Machine-learning estimates, not calculations

According to surrogate DFT-HSE06, Li_i–S_N in wurtzite GaN has an E_bind for S_N[+] + Li_i[+] ⇌ (S_N–Li_i)[2+] (positive = bound) of -0.42 eV.

At the ML-predicted DFT-HSE06 level, vanadium at an interstitial site complexed with Sn on the Zn site in cubic ZnTe shows an E_bind for Sn_Zn[2+] + vanadium_i[+] ⇌ (Sn_Zn–vanadium_i)[3+] (positive = bound) of -0.5 eV.

At the surrogate DFT-HSE06 level, Sn on Zn's site next to Sr on Zn's site in wurtzite ZnO (P63mc) shows an E_bind for Sn_Zn[+] + Sr_Zn[0] ⇌ (Sn_Zn–Sr_Zn)[+] (positive = bound) of -0.03 eV.

At the ML-estimated DFT-HSE06 level, P on Si's site next to interstitial Fe in diamond cubic Si (Fd-3m) shows an E_bind for neutral pair from neutral constituents (positive = bound) of 0.01 eV.

At the surrogate DFT-HSE06 level, Fe_i–Al_Si in α-quartz SiO2 shows an E_bind for EF at the VBM (positive = bound) of 1.44 eV.

According to ML-predicted DFT-HSE06, Zn_Ga–Sc_In in CuAu-I ordered In0.5Ga0.5As (chemically ordered alloy) has an E_bind for Sc_In[0] + Zn_Ga[-] ⇌ (Sc_In–Zn_Ga)[-] (positive = bound) of -0.02 eV.

At the ML-predicted DFT-HSE06 level, Cr_i–As_C in cubic diamond (C) shows an E_bind for EF at the CBM (positive = bound) of 3.19 eV.

At the surrogate DFT-HSE06 level, Zn_Ga–Zn_Ga in 3C-GaP shows an E_bind for neutral pair from neutral constituents (positive = bound) of 0.04 eV.